Predictions of a model fitted to DFT for known or invented materials (not simulated directly).

## LiO [#14]
ML-r2SCAN results
high-frequency dielectric constant: 2.71

## CZr3 (100) surface [#86]
ML-r²SCAN+rVV10 results
vacuum work function: 3.31 eV

## amorphous Zr34Te22Co23Se21
ML-r²SCAN+rVV10 results
remark: a learned potential made the glass
Young's modulus (Y): 65 GPa

## HfNiPb [F-43m]
ML-r2SCAN results
bulk modulus: 128 GPa

## ZrZn–InAs (001) interface
ML-r²SCAN with HSE06 band edges results
remark: this method failed a lab check
E_c − E_F at the interface: -0.43 eV

## amorphous La oxynitride with 77% N
ML-r²SCAN+rVV10 results
remark: a learned potential made the glass
ΔE_f: -1.94 eV per atom

## Pm-3m Pd3Sn(100) on Cmcm DyCl3(021)
ML-r²SCAN+rVV10 with HSE06 band edges results
remark: this method failed a lab check; 4f levels left out
E_c − E_F at the interface: 0.99 eV

## LiPtSr (011) surface [#63]
ML-r²SCAN+rVV10 results
vacuum work function: 2.66 eV